ML estimates for materials that may not exist:

* largely disordered Au3Cr on an Al2O3 substrate: ML-r²SCAN (remark: a learned potential made the glass) unrelaxed work of separation 1.13 J/m²